Machine-learning estimates, not calculations

## HfO2 (Pca21), interstitial K next to interstitial Na
estimated HSE06 results
pair binding energy (energy released on pairing) for K(i)[+] + Na(i)[-] ⇌ (K(i)-Na(i))[0]: 0.59 eV

## monoclinic gallium oxide, Se–Be defect pair (Se(O)–Be(Ga))
ML-estimated HSE06 results
pair binding energy (energy released on pairing) for neutral defects: 1.28 eV

## diamond cubic silicon, P–Mo defect pair (P(Si)–Mo(Si))
ML-HSE06 results
pair binding energy (energy released on pairing) for Fermi energy at mid-gap: 0.24 eV

## 2H-tungsten disulfide (P6_3/mmc, no. 194), F–Ag defect pair (F(i)–Ag(W))
ML-HSE06 results
pair binding energy (energy released on pairing) for Fermi energy at mid-gap: 0.08 eV